formula	symmetry	system	method	defect formation enthalpy ΔH<sub>f</sub> [eV]
NiSn4Ge9Pt17	Amm2	neutral Pt vacancy, Pt-rich	ML-r2SCAN meta-GGA	0.6
intermetallic MgZn<sub>2</sub>Ga<sub>3</sub>	R-3m	neutral Zn monovacancy (VZn), Zn-rich chemical potentials	ML-r2SCAN meta-GGA	0.0